Machine-learning estimates, not calculations

{"compound": "wurtzite ZnO", "space_group": "P63mc", "system": "Re substituting for Zn and the V_O defect on neighbouring sites", "method": "estimated HSE06", "reaction energy gain for Re_Zn(+1) + v_O(0) → Re_Zn–v_O(+1) [eV]": 0.19}
{"compound": "SiC", "system": "Hf_Si–V_Si pair, q = +1, 3C", "method": "ML-estimated r2SCAN", "rate-limiting migration barrier [eV]": 5.35}
{"compound": "bixbyite In2O3", "space_group": "Ia-3", "system": "B_In substitution paired with Sn replacing an In atom", "method": "ML-estimated HSE06", "binding energy (positive if they attract) (B_In(0) + Sn_In(+1) → B_In–Sn_In(+1)) [eV]": 0.07}
{"compound": "diamond cubic Si", "space_group": "Fd-3m", "system": "substitutional Pd on the Si sublattice next to an extra, interstitial Cr atom", "method": "surrogate HSE06", "remark": "shallow levels aren't counted", "ε(+1/0) referenced to the valence band edge [eV]": 0.36}
{"compound": "GeO2", "space_group": "P3121", "system": "Mn interstitial, q = +4, α-quartz", "method": "ML-estimated r2SCAN", "migration barrier [eV]": 0.84}
{"compound": "wurtzite GaN", "space_group": "P63mc", "system": "Ca_Ga-La_Ga pair", "method": "estimated HSE06", "binding energy at E_F = the valence band's top [eV]": 0.23}
{"compound": "alpha-Al2O3", "space_group": "R-3c", "system": "Ca on Al's site next to Sn on Al's site", "method": "ML-HSE06", "remark": "shallow levels aren't counted", "thermodynamic 0/-2 level above the valence band [eV]": 6.21}
{"compound": "rutile (TiO2)", "system": "first-neighbour pair formed by Sc substituting for Ti and the W_Ti substitutional defect", "method": "ML-estimated HSE06", "pair binding energy at total charge +1 [eV]": 0.18}
{"compound": "cubic GaAs", "system": "nearest-neighbour pair of the Sn-on-Ga substitution and an interstitial Li atom", "method": "ML-estimated HSE06", "fixed-charge binding energy for Sn_Ga(+1) + Li_i(+1) → Sn_Ga–Li_i(+2) [eV]": -0.32}
{"compound": "polar orthorhombic HfO2", "system": "complex of Al at a Hf site and an I atom occupying an O site", "method": "ML-predicted HSE06", "fixed-charge binding energy (q = 0) [eV]": 1.62}
{"compound": "CuAu-type InGaAs2", "system": "Ca-on-In substitution next to P occupying one As site, an ordered alloy", "method": "estimated HSE06", "remark": "shallow levels aren't counted", "ε(0/-1) referenced to the valence band edge [eV]": 0.02}
{"compound": "AlN", "system": "Ni(Al) diffusing via V(Al) in charge state -2, wurtzite", "method": "surrogate r2SCAN", "migration barrier [eV]": 2.69}
{"compound": "zircon, ZrSiO4", "system": "substitutional F on the O sublattice next to a Nb_Si substitution", "method": "ML-estimated HSE06", "remark": "shallow levels aren't counted", "ε(+2/+1) − E_V [eV]": 4.06}
{"compound": "monoclinic ZrO2", "system": "single Cl atom replacing O directly beside the N_i defect", "method": "surrogate HSE06", "pair binding energy (Cl_O(+1) + N_i(-1) → Cl_O–N_i(0)) [eV]": 0.48}
{"compound": "bixbyite Y2O3", "system": "one O atom in an interstitial position and a single Mn interstitial side by side", "method": "ML-predicted HSE06", "remark": "shallow levels aren't counted", "transition level for +1/0 relative to the VBM [eV]": 2.19}
{"compound": "garnet Y3Al5O12", "system": "Ga in interstitial configuration, q = +3", "method": "ML-estimated r2SCAN", "migration energy [eV]": 0.84}
{"compound": "zinc-blende CdTe", "system": "Co interstitial [+3]", "method": "ML-estimated r2SCAN", "kinetic barrier to long-range diffusion [eV]": 0.73}
{"compound": "HfZrO4", "space_group": "Pc", "system": "Sc atom occupying a Hf site paired with Se replacing an O atom, an ordered alloy", "method": "ML-predicted HSE06", "remark": "shallow levels aren't counted", "ε(+5/+3) measured down from the conduction band edge [eV]": 4.62}
{"compound": "beta-Si3N4", "system": "Al_Si-Ca_Si pair", "method": "ML-estimated HSE06", "remark": "shallow levels aren't counted", "+1/0 transition level relative to the CBM (downward) [eV]": 5.46}
{"compound": "cubic BN", "system": "Sr substituting for B next to Si substituting for B", "method": "ML-estimated HSE06", "binding energy of the complex formed via Si_B(+1) + Sr_B(+1) → Si_B–Sr_B(+2) [eV]": -0.2}
{"compound": "C", "space_group": "Fd-3m", "system": "Ti_int with charge +2, diamond-cubic", "method": "ML-estimated r2SCAN", "diffusion barrier [eV]": 1.96}
{"compound": "zinc-blende GaSb", "space_group": "F-43m", "system": "Sc on the Ga sublattice immediately neighbouring an extra H atom between lattice sites", "method": "ML-predicted HSE06", "pair binding energy for a Fermi level at the conduction band's bottom [eV]": 0.27}
{"compound": "wurtzite BeO", "system": "Ca-on-Be substitution next to C on the Be sublattice", "method": "ML-HSE06", "complex binding energy for total charge +2 [eV]": 0.64}
{"compound": "β-Ga2O3", "system": "complex of oxygen at a gallium site and titanium on the gallium site", "method": "ML-estimated HSE06", "remark": "shallow levels aren't counted", "energy of the +2/+1 transition above the valence band top [eV]": 2.09}